Crystal; Theory; Remark; per-atom formation energy [eV atom⁻¹]
amorphous Ta-Cu (23 at.% Cu, balance Ta); ML-DFT-r2SCAN; a learned potential made the glass; 0.2
amorphous Te-Sb-Si (39 at.% Sb and 11 at.% Si, balance Te); ML-r2SCAN+rVV10; a learned potential made the glass; 0.0
amorphous Se-Ag-As (25 at.% Ag and 13 at.% As, balance Se); ML-r2SCAN+rVV10; a learned potential made the glass; 0.0
amorphous aluminum zirconium lead germanium oxide (Zr/(Al+Zr+Pb+Ge) = 0.18, Pb/(Al+Zr+Pb+Ge) = 0.13, Ge/(Al+Zr+Pb+Ge) = 0.11); ML-r2SCAN+rVV10; a learned potential made the glass; -2.9
amorphous Y-In-O (cation ratio Y:In = 60:40); ML-r2SCAN+rVV10; a learned potential made the glass; -3.0
amorphous silicon aluminum boron oxide (Al/(Si+Al+B) = 0.22, B/(Si+Al+B) = 0.08); ML-r2SCAN+rVV10; a learned potential made the glass; -3.0
amorphous SiYON (24.3 at.% Si, 12.5 at.% Y, 55 at.% O and 8.2 at.% N); ML-r2SCAN+rVV10; a learned potential made the glass; -3.0
amorphous S-Se-Sb (31 at.% Se and 5 at.% Sb, balance S); ML-r2SCAN+rVV10; a learned potential made the glass; 0.1
amorphous Fe-B-Ge (16 at.% B and 12 at.% Ge, balance Fe); ML-DFT-r2SCAN; a learned potential made the glass; 0.0
amorphous Si50Ca31Al19 oxide; ML-r2SCAN+rVV10; a learned potential made the glass; -3.2
amorphous indium hafnium gallium zinc oxide (Hf/(In+Hf+Ga+Zn) = 0.34, Ga/(In+Hf+Ga+Zn) = 0.17, Zn/(In+Hf+Ga+Zn) = 0.11); ML-r2SCAN+rVV10; a learned potential made the glass; -2.5
amorphous zirconium bismuth oxide (Zr₀.₈₁Bi₀.₁₉O₁.₉₀₅); ML-r2SCAN+rVV10; a learned potential made the glass; -3.3
amorphous zirconium titanium tantalum oxide (Zr₀.₉Ti₀.₀₆Ta₀.₀₄O₂.₀₂); ML-r2SCAN+rVV10; a learned potential made the glass; -3.6
amorphous Se-Si-As-Ga (21 at.% Si, 15 at.% As and 6 at.% Ga, balance Se); ML-r2SCAN+rVV10; a learned potential made the glass; -0.3
amorphous Si-Ti-O (cation ratio Si:Ti = 70:30); ML-r2SCAN+rVV10; a learned potential made the glass; -3.0
amorphous Fe-B-Hf (27 at.% B and 18 at.% Hf, balance Fe); ML-DFT-r2SCAN; a learned potential made the glass; -0.1
amorphous Si-Te-Ge (34 at.% Te and 31 at.% Ge, balance Si); ML-r2SCAN+rVV10; a learned potential made the glass; 0.1
amorphous tungsten tin indium oxide (Sn/(W+Sn+In) = 0.35, In/(W+Sn+In) = 0.05); ML-r2SCAN+rVV10; a learned potential made the glass; -2.1
amorphous Al53Si38Ta9 oxide; ML-r2SCAN+rVV10; a learned potential made the glass; -3.1
amorphous Ge51Ba49 oxide; ML-r2SCAN+rVV10; a learned potential made the glass; -2.5
amorphous Fe56B23Mo21; ML-DFT-r2SCAN; a learned potential made the glass; 0.1
amorphous S-Se-As (46 at.% Se and 3 at.% As, balance S); ML-r2SCAN+rVV10; a learned potential made the glass; 0.1
amorphous Zr40Al34Ga19Hf7 oxide; ML-r2SCAN+rVV10; a learned potential made the glass; -3.2
amorphous Zr37Co35W16Hf12 oxide; ML-r2SCAN+rVV10; a learned potential made the glass; -2.9